Estimated by a model fitted to DFT

estimated r2SCAN+rVV10 gives PtSe2 (0001)/Ti2O (10-10) a work of separation of 3 J/m².

estimated r2SCAN+rVV10 gives Ti2GaN (0001)/CoPt (101) a work of separation of 5.4 J/m².

estimated r2SCAN+rVV10 predicts that Pnma NiSi(001) on P4/mmm CoPt(100) has a work of separation of 4.4 J/m².

estimated r2SCAN+rVV10 predicts that Fm-3m Rh(111) on R-3m Ge4As2Te7(0001) (remark: this method failed a lab check: work of separation) has a work of separation of 2 J/m².